# Surrogate-model predictions for materials that may not exist (not first-principles results)

When BaZn(SO$_3$)$_2$ (010) (P2$_1$/c) is calculated with ML-r2SCAN+rVV10, the E$_{vac}$ − E$_{VBM}$ is 6.34 eV.
When Cs$_2$NaTlF$_6$ (100) (Fm$\bar{3}$m) is calculated with ML-r2SCAN+rVV10, the E$_{vac}$ − E$_{VBM}$ is 6.76 eV.